Surrogate-model predictions

Within ML-hybrid DFT (HSE06), a nitrogen–rhenium defect pair (N_O–Re_Si) in tetragonal HfO₄Si (space group I4₁/amd, No. 141) is found to have a binding energy (positive if they attract) (N_O(-1) + Re_Si(+1) → N_O–Re_Si(0)) of 1.23 eV.
An arsenic–iodine defect pair (As_O–I_O) in rutile O₂Ti (space group P4₂/mnm, No. 136) was studied in ML-estimated hybrid DFT (HSE06), where its binding energy (positive if they attract) (Fermi level at the host's own trapped hole's level) equals -1.01 eV.
Within estimated hybrid DFT (HSE06), N migration by the vacancy mechanism in HfO2 (space group Pca21) (polar orthorhombic, on O's site, paired with a vacancy of O, charge +1) is found to have a migration barrier of 1.28 eV.
Within surrogate hybrid DFT (HSE06), a germanium–beryllium defect pair (Ge_Al–Beᵢ) in theta-Al₂O₃ (space group C2/m, No. 12) is found to have a binding energy (positive if they attract) (between neutral defects) of 1.35 eV.
Within estimated hybrid DFT (HSE06), a manganese–nitrogen defect pair (Mn_Ga–N_Ga) in GaN is found to have a binding energy (positive if they attract) (Mn_Ga(-1) + N_Ga(-1) → Mn_Ga–N_Ga(-2)) of 0.32 eV.
A beryllium–tungsten defect pair (Be_Ga–W_Ga) in β-Ga₂O₃ was studied in ML-estimated hybrid DFT (HSE06), where its binding energy (positive if they attract) (Fermi level at the host's own trapped hole's level) equals 0.15 eV.
Within surrogate hybrid DFT (HSE06), a carbon–sodium defect pair (Cᵢ–Naᵢ) in 4H-CSi (space group P6₃mc, No. 186) is found to have a binding energy (positive if they attract) (C_i(+1) + Na_i(+1) → C_i–Na_i(+2)) of -0.07 eV.
A boron–scandium defect pair (B_Ga–Sc_Ga) in AsGa was studied in ML-hybrid DFT (HSE06), where its binding energy (positive if they attract) (between neutral defects) equals 0.06 eV.
F on O's site next to Nb on Be's site in wurtzite BeO (space group P63mc) was studied in ML-predicted hybrid DFT (HSE06) (remark: shallow levels aren't counted), where its transition level above valence band (-1/-2) equals 7.78 eV.
Within surrogate hybrid DFT (HSE06), a magnesium–sodium defect pair (Mg_B–Na_B) in h-BN (remark: shallow levels aren't counted) is found to have a transition level above valence band (-1/-2) of 3.27 eV.
A nitrogen–selenium defect pair (N_O–Se_O) in α-quartz O₂Si was studied in surrogate hybrid DFT (HSE06) (remark: shallow levels aren't counted), where its transition level below conduction band (+1/0) equals 4.81 eV.
Within estimated hybrid DFT (HSE06), an arsenic–yttrium defect pair (As_O–Y_Si) in orthorhombic N₂OSi₂ (space group Cmc2₁, No. 36) is found to have a binding energy (positive if they attract) (Fermi level at mid-gap) of -0.25 eV.
Within ML-hybrid DFT (HSE06), a beryllium–vacancy defect pair (Be_W–v_Se) in 2H-Se₂W is found to have a binding energy (positive if they attract) (Be_W(-3) + v_Se(0) → Be_W–v_Se(-3)) of 0.63 eV.
Calcium interstitial migration in cuprite Cu₂O (space group Pn3̄m, No. 224) (2+ charge state) was studied in surrogate DFT (r2SCAN), where its migration barrier equals 0.55 eV.
Within ML-estimated hybrid DFT (HSE06), Re on Zr's site next to interstitial Be in monoclinic ZrO2 (space group P21/c) (remark: shallow levels aren't counted) is found to have a transition level below conduction band (-2/-3) of 0.07 eV.
Zinc interstitial migration in AlAs (2+ charge state) was studied in estimated DFT (r2SCAN), where its migration barrier equals 0.43 eV.
Within estimated hybrid DFT (HSE06), a magnesium–copper defect pair (Mg_C–Cuᵢ) in diamond (C) (remark: shallow levels aren't counted) is found to have a transition level above valence band (+1/0) of 1.49 eV.
Within estimated hybrid DFT (HSE06), a vacancy–beryllium defect pair (v_Si–Beᵢ) in zinc-blende Si₀.₅Ge₀.₅ (space group F4̄3m, No. 216) (an ordered alloy) is found to have a binding energy (positive if they attract) (v_Si(-1) + Be_i(+2) → v_Si–Be_i(+1)) of 1.87 eV.
Within ML-predicted hybrid DFT (HSE06), an arsenic–molybdenum defect pair (As_O–Mo_In) in cubic In₂O₃ (remark: shallow levels aren't counted) is found to have a transition level above valence band (+8/+6) of 0.51 eV.
Within ML-estimated hybrid DFT (HSE06), a palladium–chlorine defect pair (Pd_Si–Clᵢ) in Si is found to have a binding energy (positive if they attract) (Pd_Si(0) + Cl_i(+1) → Pd_Si–Cl_i(+1)) of 0.98 eV.
Cl on O's site next to Ti on Mg's site in MgO (space group Fm-3m) was studied in estimated hybrid DFT (HSE06) (remark: shallow levels aren't counted), where its transition level above valence band (+2/+1) equals 4.17 eV.
A zirconium divacancy (v_Zr–v_Zr) in monoclinic ordered Hf₀.₅Zr₀.₅O₂ (space group Pc, No. 7) (an ordered alloy) was studied in estimated hybrid DFT (HSE06) (remark: shallow levels aren't counted), where its transition level above valence band (-2/-3) equals 2.01 eV.
An yttrium–chromium defect pair (Y_Al–Crᵢ) in AlN was studied in estimated hybrid DFT (HSE06) (remark: shallow levels aren't counted), where its transition level above valence band (+3/+2) equals 0.52 eV.
A rhenium–vacancy defect pair (Re_Si–v_N) in β-N₄Si₃ was studied in ML-hybrid DFT (HSE06), where its binding energy (positive if they attract) (Re_Si(+2) + v_N(+1) → Re_Si–v_N(+3)) equals -0.4 eV.
Phosphorus interstitial migration in OZn (1+ charge state) was studied in ML-predicted DFT (r2SCAN), where its migration barrier equals 1.15 eV.